# Estimates from a network trained on simulations for materials that may not exist (not calculations)

When glassy In0.84Sn0.16O1.58 is calculated with ML-r²SCAN (remark: a learned potential made the glass), the εs is 16.0.
We ran ML-r²SCAN on glassy Si0.89B0.06Al0.05O1.945 (remark: a learned potential made the glass) and found that its εs is 3.82.
When glassy Pb0.78Ge0.12Nb0.1O1.27 is calculated with ML-r²SCAN (remark: a learned potential made the glass), the εs is 20.1.
When amorphous Si52Ti48 oxide is calculated with ML-r²SCAN (remark: a learned potential made the glass), the εs is 9.0.